Read every value below as a machine-learned estimate of what the stated method would give, not as a calculation or measurement. Some random noise has been added.

The surrogate HSE06 number for the association energy (energy released on pairing, with all species neutral) of the nearest-neighbour pair of the S_F substitutional defect and an extra Co atom between lattice sites in CaF2 (Fm-3m) is 6.0 eV.
As for a complex of the Ta_Ce substitutional defect and the Hf interstitial at nearest-neighbour separation in fluorite CeO2, the neutral-pair binding energy with surrogate HSE06 comes out at 1.4 eV.
Question: For a single C interstitial in the first coordination shell of the Se_P substitutional defect in zinc-blende InP, what is the neutral-state binding energy in surrogate HSE06? Answer: about 1.0 eV.
Result for a complex of Mg substituting for Y and C substituting for O at nearest-neighbour separation in bixbyite Y2O3 (remark: all defects neutral), surrogate HSE06 level, binding energy: 1.74 eV.
We consider an extra Al atom between lattice sites directly beside Bi substituting for N in BN (P63/mmc), for which the surrogate HSE06 neutral-pair binding energy is 1.15 eV.
[surrogate HSE06] The pair binding energy (neutral charge states, negative if unbound) for C on the Te sublattice paired with the Pd interstitial at nearest-neighbour distance in zinc-blende CdTe is about 1.42 eV.
The predicted pair binding strength (energy by which the neutral pair lies below its separate neutral constituents) for the 1NN complex of a single Hf interstitial with one Li atom in place of a host Cu atom in Cu2O, using surrogate HSE06, is about 1.0 eV.
According to surrogate HSE06, the defect binding energy (pair and separate parts all uncharged, positive means bound) for the nearest-neighbour pair of Br substituting for O and the Si-on-O substitution in monoclinic HfO2 equals 2.0 eV.
Based on surrogate HSE06, the defect binding energy (pair and separate parts all uncharged, positive means bound) for an extra Mo atom between lattice sites directly beside one Mo atom in an interstitial position in rutile SnO2 is estimated at 0.9 eV.
The value we adopt for the surrogate HSE06 defect-defect binding energy of a complex of a single Nb atom replacing B and an extra S atom between lattice sites at nearest-neighbour separation in zinc-blende BAs (remark: all defects neutral) is about 3.93 eV.
Note that the surrogate HSE06 neutral-pair binding energy (positive when the pair is more stable than its separate neutral parts) for a pair of adjacent defects in Cu2O (Pn-3m) comprising Mo on the Cu sublattice and F at a site normally held by O is 2.2 eV.
Q: What is the surrogate HSE06 complex binding energy (sum of the two neutral formation energies minus that of the neutral pair) for Li at a site normally held by Si immediately neighbouring the Ta-on-Si substitution in zircon, ZrSiO4? A: 5.3 eV.
The surrogate HSE06 number for the binding energy (drop in energy from two distant neutral defects to one neutral pair) of the first-neighbour pair formed by an extra Pt atom between lattice sites and interstitial B in GeO2 (P3121) is 3.3 eV.
Using surrogate HSE06, we find that the defect-pair binding energy for a defect pair in ZrO2 with one Re atom in place of a host Zr atom next to the Na interstitial (remark: all defects neutral) is 4.0 eV.
If you need the neutral binding energy (referenced to the two isolated neutral defects, positive if pairing is favoured) for Te on the O sublattice and one Au atom in an interstitial position in adjacent positions in the bixbyite Y2O3 lattice, surrogate HSE06 gives 0.7 eV.
The entry for bulk 2H-WS2 with one O atom in place of a host S atom sitting right next to substitutional Sn on the W site records the surrogate HSE06 neutral-pair binding energy as about 0.06 eV.
Note on the 1NN complex of the H_Te substitutional defect with a single O interstitial in CdTe: pair stabilization energy (energy saved by combining two neutral defects into a neutral complex) with surrogate HSE06 is about 2.7 eV.
